Estimated by a model fitted to DFT

Q: What does ML-r²SCAN+rVV10 give for sodium(100) [Im3̄m] covered by Mn₂Au(001) [I4/mmm]?
A: The work of separation is 1.3 J m⁻².

Q: What does ML-r²SCAN+rVV10 give for strontium metaantimonate (101̄1) [P3̄1m] covered by germanium dioxide (100) [P4₂/mnm]?
A: The work of separation is 0.8 J m⁻².

Task: estimate the ML-r²SCAN+rVV10 result for bismuth iridate (100) [Fd3̄m] covered by CuAu(001) [P4/mmm].
Answer: work of separation 2 J m⁻²

Q: What does ML-r²SCAN+rVV10 give for titanium dioxide (101) [P4₂/mnm] covered by Nb₃B₂(111) [P4/mbm] (remark: this method failed a lab check: work of separation)?
A: The work of separation is 3.1 J m⁻².